Rough figures, taken from calculations and perturbed at random

crystal, symmetry, case, theory, remark, result
baddeleyite-type hafnium(IV) oxide, -, Ti-on-Hf substitution paired with an Al-on-Hf substitution (TiHf–AlHf), approximate DFT-HSE06, -, pair binding energy (positive means attraction) for (Al(Hf)–Ti(Hf))⁻³ formed from Al(Hf)⁻¹ + Ti(Hf)⁻² -0.34 eV
monoclinic zirconium(IV) oxide, -, H interstitial paired with a N-on-O substitution (Hᵢ–N(O)), approximate DFT-HSE06, -, pair binding energy (positive means attraction) for (N(O)–Hᵢ)⁰ formed from N(O)⁻¹ + Hᵢ⁺¹ 0.97 eV
magnesium monoxide (MgO), -, oxygen divacancy (VO–VO), approximate DFT-HSE06, -, pair binding energy (positive means attraction) for neutral pair from neutral constituents 0.19 eV
gallium mononitride (GaN), -, Zn-on-Ga substitution paired with a C-on-N substitution (ZnGa–CN), approximate DFT-HSE06, the host may rearrange around C_N(+3), pair binding energy (positive means attraction) for (C(N)–Zn(Ga))⁺⁴ formed from C(N)⁺³ + Zn(Ga)⁰ + h⁺ 3.31 eV
diamond cubic Si, Fd-3m, N on Si's site next to Sb on Si's site, approximate DFT-HSE06, -, pair binding energy (positive means attraction) for neutral pair from neutral constituents 1.04 eV
diamond-cubic Ge, Fd-3m, As on Ge's site next to B on Ge's site, approximate DFT-HSE06, -, pair binding energy (positive means attraction) for neutral pair from neutral constituents 1.04 eV
zinc monoxide (ZnO), -, Na-on-Zn substitution paired with a Cu-on-Zn substitution (NaZn–CuZn), approximate DFT-HSE06, a level of Na_Zn may be missing, pair binding energy (positive means attraction) for Fermi energy at mid-gap 0.08 eV
hafnium zirconate (HfZrO₄), Pc, "N-on-O substitution paired with a La-on-Zr substitution (NO–LaZr), an ordered alloy", approximate DFT-HSE06, -, pair binding energy (positive means attraction) for (La(Zr)–N(O))⁻² formed from La(Zr)⁻¹ + N(O)⁻¹ -0.42 eV
indium gallium zinc oxide (InGaZnO₄), P2/m, "W-on-In substitution paired with a N-on-O substitution (WIn–NO), an ordered alloy", approximate DFT-HSE06, N_O–W_In(+7) has rearranged away from the named sites; N_O–W_In(+7) may not be converged; N_O(+4) may not be converged; W_In(+3) may not be converged, pair binding energy (positive means attraction) for (N(O)–W(In))⁺⁷ formed from N(O)⁺⁴ + W(In)⁺³ -2.28 eV
rhombohedral lanthanum aluminium oxide, R3̄c, La vacancy paired with a Hf-on-Al substitution (VLa–HfAl), approximate DFT-HSE06, -, pair binding energy (positive means attraction) for (Hf(Al)–V(La))⁻² formed from Hf(Al)⁺¹ + V(La)⁻³ 0.78 eV
α-aluminum(III) oxide, R3̄c, Ga-on-Al substitution paired with a Ga-on-Al substitution (GaAl–GaAl), approximate DFT-HSE06, -, pair binding energy (positive means attraction) for Fermi energy at the valence band edge -0.41 eV
hafnon (hafnium(IV) silicate), -, B-on-Si substitution paired with a B-on-Si substitution (BSi–BSi), approximate DFT-HSE06, -, pair binding energy (positive means attraction) for Fermi energy at mid-gap -0.25 eV
gallium monoarsenide (GaAs), -, Te-on-As substitution paired with a Ga antisite on the As site (TeAs–GaAs), approximate DFT-HSE06, -, pair binding energy (positive means attraction) for (Ga(As)–Te(As))⁻¹ formed from Ga(As)⁻² + Te(As)⁺¹ 0.52 eV
4H-carborundum, -, Ti-on-Si substitution paired with a P-on-Si substitution (TiSi–PSi), approximate DFT-HSE06, -, pair binding energy (positive means attraction) for (P(Si)–Ti(Si))⁰ formed from P(Si)⁺¹ + Ti(Si)⁻¹ 0.51 eV
β-Ga2O3, C2/m, F on O's site next to Li on Ga's site, approximate DFT-HSE06, -, pair binding energy (positive means attraction) for (F(O)–Li(Ga))⁺² formed from F(O)⁺¹ + Li(Ga)⁺¹ 0.5 eV
wurtzite AlN, P63mc, B on Al's site next to a vacancy of N, approximate DFT-HSE06, B_Al–v_N(-3) can rearrange into a lower defect; B_Al–v_N can rearrange into a lower defect, pair binding energy (positive means attraction) for (B(Al)–V(N))⁻³ formed from B(Al)⁰ + V(N)⁻² + e⁻ 0.7 eV
hexagonal lanthanum sesquioxide, P3̄m1, Hf-on-La substitution paired with a Hf-on-La substitution (HfLa–HfLa), approximate DFT-HSE06, -, pair binding energy (positive means attraction) for Fermi energy at mid-gap 0.49 eV
indium monophosphide (InP), -, Se-on-P substitution paired with an O-on-P substitution (SeP–OP), approximate DFT-HSE06, the host may rearrange around O_P–Se_P(0), pair binding energy (positive means attraction) for neutral pair from neutral constituents 0.82 eV
alpha-quartz SiO2, P3221, C on Si's site next to N on O's site, approximate DFT-HSE06, -, pair binding energy (positive means attraction) for Fermi energy at mid-gap 0.23 eV
alpha-quartz GeO2, P3121, Hf on Ge's site next to a vacancy of Ge, approximate DFT-HSE06, Hf_Ge–v_Ge(-4) may not be converged; v_Ge(-4) may not be converged; v_Ge can rearrange into a lower defect, pair binding energy (positive means attraction) for (Hf(Ge)–V(Ge))⁻⁴ formed from Hf(Ge)⁰ + V(Ge)⁻⁴ 1.68 eV
sinoite (disilicon dinitride oxide), -, silicon–oxygen divacancy (VSi–VO), approximate DFT-HSE06, v_Si can rearrange into a lower defect, pair binding energy (positive means attraction) for (V(O)–V(Si))⁰ formed from V(O)⁰ + V(Si)⁰ 3.04 eV
β-trisilicon tetranitride, -, Ge-on-Si substitution paired with a Ge-on-Si substitution (GeSi–GeSi), approximate DFT-HSE06, -, pair binding energy (positive means attraction) for neutral pair from neutral constituents 0.05 eV
cubic yttrium sesquioxide, Ia3̄, N-on-O substitution paired with a F-on-O substitution (NO–FO), approximate DFT-HSE06, -, pair binding energy (positive means attraction) for (F(O)–N(O))⁻² formed from F(O)⁻¹ + N(O)⁻¹ -0.32 eV
zinc-blende SiGe, F4̄3m, "F interstitial paired with a Ga-on-Si substitution (Fᵢ–Ga(Si)), an ordered alloy", approximate DFT-HSE06, Ga_Si–F_i(0) can rearrange into a lower defect; Ga_Si–F_i can rearrange into a lower defect; F_i(+1) can rearrange into a lower defect; F_i can rearrange into a lower defect, pair binding energy (positive means attraction) for (Ga(Si)–Fᵢ)⁰ formed from Ga(Si)⁻¹ + Fᵢ⁺¹ 0.59 eV